Surrogate-model predictions

[ML-estimated hybrid DFT (HSE06)] monoclinic ZrO2 in P21/c, Mn on Zr's site next to a vacancy of O: binding energy (positive if they attract) (Mn_Zr(-2) + v_O(+1) → Mn_Zr–v_O(-1)) = 1.03 eV
[ML-estimated hybrid DFT (HSE06)] β-Ga₂O₃ in C2/m, Fe-Zn pair (Feᵢ–Zn_{Ga}): binding energy (positive if they attract) (between neutral defects) = 3.48 eV
[ML-hybrid DFT (HSE06)] wurtzite GaN in P6₃mc, Li-Be pair (Liᵢ–Beᵢ): binding energy (positive if they attract) (Fermi level at the valence band's top) = -0.76 eV
[ML-hybrid DFT (HSE06)] rhombohedral perovskite LaAlO₃, Li-I pair (Liᵢ–I_{O}): binding energy (positive if they attract) (I_O(+3) + Li_i(+1) → I_O–Li_i(+4)) = -0.1 eV
[surrogate hybrid DFT (HSE06)] zinc blende GaP, Y-N pair (Y_{Ga}–N_{P}): binding energy (positive if they attract) (N_P(0) + Y_Ga(0) → N_P–Y_Ga(0)) = 0.61 eV
[surrogate hybrid DFT (HSE06)] rutile GeO₂ in P4₂/mnm, K-Ag pair (Kᵢ–Ag_{Ge}): binding energy (positive if they attract) (Ag_Ge(-2) + K_i(+1) → Ag_Ge–K_i(-1)) = 1.28 eV
[estimated hybrid DFT (HSE06)] w-AlN, Mg-La pair (Mg_{Al}–La_{Al}): binding energy (positive if they attract) (between neutral defects) = 0.54 eV
[ML-hybrid DFT (HSE06)] InGaZnO₄ in P2/m, In-Ag pair (In_{O}–Ag_{Ga}), an ordered alloy: binding energy (positive if they attract) (Ag_Ga(0) + In_O(+3) → Ag_Ga–In_O(+3)) = 3.94 eV
[ML-predicted hybrid DFT (HSE06)] wurtzite ZnO in P6₃mc, complex of an interstitial vanadium atom and an Ag substitutional on Zn: binding energy (positive if they attract) (Fermi level at mid-gap) = 2.14 eV
[surrogate hybrid DFT (HSE06)] diamond cubic Si in Fd3̄m, complex of an interstitial vanadium atom and an interstitial N atom: binding energy (positive if they attract) (N_i(-1) + vanadium_i(+1) → N_i–vanadium_i(0)) = 2.29 eV
[estimated hybrid DFT (HSE06)] θ-Al₂O₃ in C2/m, Mn-Mg pair (Mnᵢ–Mg_{Al}): binding energy (positive if they attract) (Mg_Al(-1) + Mn_i(+1) → Mg_Al–Mn_i(0)) = 0.83 eV
[surrogate hybrid DFT (HSE06)] HfO2 in Pca21, S on O's site next to interstitial H: binding energy (positive if they attract) (S_O(0) + H_i(+1) → S_O–H_i(+1)) = 0.3 eV
[ML-hybrid DFT (HSE06)] beta-Si₃N₄ in P6₃/m, In-Hf pair (In_{Si}–Hf_{Si}): binding energy (positive if they attract) (Hf_Si(-1) + In_Si(-1) → Hf_Si–In_Si(-2)) = -0.48 eV
[ML-estimated hybrid DFT (HSE06)] zinc-blende ZnSe in F-43m, Li on Zn's site next to S on Se's site: binding energy (positive if they attract) (Li_Zn(-1) + S_Se(0) → Li_Zn–S_Se(-1)) = 0.18 eV
[surrogate hybrid DFT (HSE06)] ZB GaAs, F-Be pair (Fᵢ–Beᵢ): binding energy (positive if they attract) (Fermi level at the valence band's top) = 0.65 eV
[estimated hybrid DFT (HSE06)] cubic Sc2O3 in Ia-3, Ca on Sc's site next to P on Sc's site: binding energy (positive if they attract) (Ca_Sc(-1) + P_Sc(+2) → Ca_Sc–P_Sc(+1)) = 0.83 eV
[ML-estimated hybrid DFT (HSE06)] Cu2O in Pn-3m, F on O's site next to Na on Cu's site: binding energy (positive if they attract) (F_O(+1) + Na_Cu(0) → F_O–Na_Cu(+1)) = 0.4 eV
[surrogate hybrid DFT (HSE06)] 2H-MoS2 in P63/mmc, Ag on Mo's site next to Br on S's site: binding energy (positive if they attract) (Ag_Mo(-3) + Br_S(+1) → Ag_Mo–Br_S(-2)) = 1.47 eV
[ML-predicted hybrid DFT (HSE06)] low quartz (SiO₂), K-Cu pair (Kᵢ–Cuᵢ): binding energy (positive if they attract) (between neutral defects) = 4.17 eV
[ML-estimated hybrid DFT (HSE06)] 4H-SiC in P63mc, vanadium (V, which isn't a vacancy) on Si's site next to vanadium (V, which isn't a vacancy) on Si's site: binding energy (positive if they attract) (vanadium_Si(-1) + vanadium_Si(-1) → vanadium_Si–vanadium_Si(-2)) = -0.22 eV
[ML-hybrid DFT (HSE06)] 2H-WSe₂, In-Cl pair (In_{W}–Cl_{Se}): binding energy (positive if they attract) (between neutral defects) = 2.09 eV
[estimated hybrid DFT (HSE06)] rutile SnO₂, Si-Li pair (Si_{Sn}–Li_{Sn}): binding energy (positive if they attract) (between neutral defects) = 1.11 eV
[ML-hybrid DFT (HSE06)] bromellite (BeO), N-Si pair (Nᵢ–Si_{O}): binding energy (positive if they attract) (Fermi level at the conduction band's bottom) = -0.89 eV
[estimated hybrid DFT (HSE06)] cubic diamond (C), Na-S pair (Naᵢ–S_{C}): binding energy (positive if they attract) (S_C(+1) + Na_i(+1) → S_C–Na_i(+2)) = -0.73 eV
[ML-estimated hybrid DFT (HSE06)] diamond-cubic Ge in Fd-3m, Al on Ge's site next to Mg on Ge's site: binding energy (positive if they attract) (Al_Ge(-1) + Mg_Ge(-2) + 2 h⁺ → Al_Ge–Mg_Ge(-1)) = -0.15 eV
[surrogate hybrid DFT (HSE06)] zinc blende InP in F4̄3m, N-Mn pair (Nᵢ–Mnᵢ): binding energy (positive if they attract) (Mn_i(+1) + N_i(-1) → Mn_i–N_i(0)) = 1.51 eV
[ML-hybrid DFT (HSE06)] bixbyite In2O3 in Ia-3, Al on In's site next to interstitial H: binding energy (positive if they attract) (Al_In(0) + H_i(+1) → Al_In–H_i(+1)) = 0.23 eV
[estimated hybrid DFT (HSE06)] cubic Y2O3 in Ia-3, C on O's site next to Ta on Y's site: binding energy (positive if they attract) (C_O(+1) + Ta_Y(+2) → C_O–Ta_Y(+3)) = 0.59 eV
[ML-hybrid DFT (HSE06)] antiferrodistortive SrTiO₃, complex of an interstitial vanadium atom and a La substitutional on Sr: binding energy (positive if they attract) (Fermi level at mid-gap) = -0.06 eV
[ML-estimated hybrid DFT (HSE06)] zinc blende GaSb in F4̄3m, Sc-P pair (Sc_{Ga}–P_{Sb}): binding energy (positive if they attract) (Fermi level at the valence band's top) = 0.27 eV